| Crystal | Space group | Case | Method | Remark | Result |
|---|---|---|---|---|---|
| Hf0.6Ti0.4O1.45N0.36 on top of MoSe2 monolayer | - | - | ML-r2SCAN with hybrid band edges | a learned potential made the glass; this method failed a lab check | conduction-band offset ΔEc (barrier for electrons) 0.79 eV |
| LiSO3F | C2/m | - | ML-HSE06 hybrid DFT | - | high-frequency relative permittivity 2.01 |
| Hf0.9Si0.1O1.45N0.36 on top of 4H-SiC | - | - | ML-r2SCAN with hybrid band edges | a learned potential made the glass; this method failed a lab check | conduction-band offset ΔEc (barrier for electrons) 0.59 eV |
| CoOsAl2 | Fm-3m | - | ML-r2SCAN, from the Fermi surface | - | average plasma frequency 5.32 eV |
| amorphous Ga0.59Al0.41O0.689N0.541 | - | - | ML-r2SCAN+rVV10 | a learned potential made the glass | gravimetric density 4.40 g/cm3 |
| a-Mg0.61Si0.28Y0.11O1.18N0.1 | - | - | ML-r2SCAN meta-GGA | a learned potential made the glass | formation energy E_f -2.85 eV/atom |
| In27Ni6Te4Rh | I-4m2 | - | ML-r2SCAN+rVV10 | - | estimated VBM–CBM gap 0.00 eV |
| RaMg2RuH8(113) surface | P42/mmc | - | ML-r2SCAN meta-GGA | - | specific surface energy 0.58 J m⁻² |
| NiIrCl5 | C2 | - | ML-r2SCAN+U | - | conduction-band effective mass 8.7 m₀ |
| Mg0.6Hf0.4O1.4 on top of 4H-SiC | - | - | ML-r2SCAN with hybrid band edges | a learned potential made the glass; this method failed a lab check | conduction-band offset ΔEc (barrier for electrons) 0.53 eV |
| Bi14W5O36 | C2 | K_{i} defect | an ML model of the study of a defect (r2SCAN, against HSE06's band edges, with one trapped carrier's self-interaction removed) | further charges may be stable | energy of formation of the defect with the Fermi energy at the gap centre, in the growth limit that favours it 1.67 eV |
| zinc in platinum at 900 K | - | - | ML-r2SCAN meta-GGA | - | ΔG_seg (bulk → GB) 0.02 eV |